Approximate values: calculated results with some random noise added.

For reference, the approximate HSE06 hybrid DFT transition level above valence band (-1/-3) for a complex of O-site F and Hf-site Ba in monoclinic HfO2 (No. 14) is about 5.8 eV.
With approximate r2SCAN meta-GGA, the transition level above valence band (0/-1) for a complex of the Be vacancy and Be-site B in wurtzite BeO (No. 186) is 1.30 eV.
We report the approximate r2SCAN meta-GGA transition level above valence band (0/-2) for a complex of H at an interstitial site and H at an interstitial site in A-La2O3 as 3.1 eV.
Entry for a complex of Zr-site Y and Zr-site Ca in baddeleyite (ZrO2) (remark: the host may rearrange around Ca_Zr–Y_Zr(0); the host may rearrange around Ca_Zr–Y_Zr(-1)): approximate HSE06 hybrid DFT transition level above valence band (0/-1) = 0.71 eV.
In the case of a complex of Al-site Zn and Al-site Hf in w-AlN, the transition level above valence band (0/-1) from approximate r2SCAN meta-GGA is about 4.33 eV.
In the case of a complex of the O vacancy and Hf-site W in ordered Hf0.5Zr0.5O2 (No. 7, ordered alloy), the transition level above valence band (+1/0) from approximate HSE06 hybrid DFT is 4.1 eV.
The transition level above valence band (0/-1) for B on Si's site next to a vacancy of O in HfSiO4 (I41/amd), according to approximate HSE06 hybrid DFT, is about 5.5 eV.
Method: approximate PBE0; property: transition level above valence band (+1/0); structure: Y on Hf's site next to interstitial Cu in monoclinic HfO2 (P21/c); value: 2.48 eV.
Based on approximate HSE06 hybrid DFT, the transition level above valence band (0/-2) for a complex of H at an interstitial site and Zr-site Y in ZrSiO4 (No. 141) is estimated at 4.34 eV.
